Surrogate-model predictions

According to ML-estimated r2SCAN+rVV10, Ti3B4(001)/Mg(0001) has an ideal work of separation of 1.88 J m⁻².

At the ML-estimated r2SCAN+rVV10 level, hexagonal NbN(10-12)/Ir(100) shows an ideal work of separation of 5.53 J m⁻².

At the ML-estimated r2SCAN+rVV10 level, ZrGeO4(001)/Ge2As2Te5(0001) shows an ideal work of separation of 0.41 J m⁻².

At the ML-estimated r2SCAN+rVV10 level, NiB(010)/CuS2(100) shows an ideal work of separation of 1.17 J m⁻².

According to ML-estimated r2SCAN+rVV10, Sc-ended ScB2(11−21) (aluminium diboride structure) covered by Sc(0001) (remark: this method has passed no lab check, and failed one on pairs that react) has an ideal work of separation of 2.41 J m⁻².

At the ML-estimated r2SCAN+rVV10 level, Pm-3m YPt3(100) on Pa-3 MgSe2(100) (remark: this method failed a lab check: work of separation) shows an ideal work of separation of 1.83 J m⁻².

According to ML-estimated r2SCAN+rVV10, P4/mmm MnPd(110) on I41/amd TiO2(101) (remark: this method failed a lab check: work of separation) has an ideal work of separation of 1.39 J m⁻².

According to ML-estimated r2SCAN+rVV10, I41/amd WB(001) on P6/mmm MgB2(0001) has an ideal work of separation of 4.68 J m⁻².

At the ML-estimated r2SCAN+rVV10 level, MgB2(10-11)/Al(110) shows an ideal work of separation of 1.85 J m⁻².

At the ML-estimated r2SCAN+rVV10 level, cubic TaN(100)/PdP2O6(010) (remark: this method failed a lab check: work of separation) shows an ideal work of separation of 1.63 J m⁻².

According to ML-estimated r2SCAN+rVV10, NbP(103)/KErTe2(0001) (remark: this method failed a lab check: work of separation) has an ideal work of separation of 0.35 J m⁻².

At the ML-estimated r2SCAN+rVV10 level, Pb(100)/Gd2Ti2O7(100) (remark: this method failed a lab check: work of separation) shows an ideal work of separation of 0.55 J m⁻².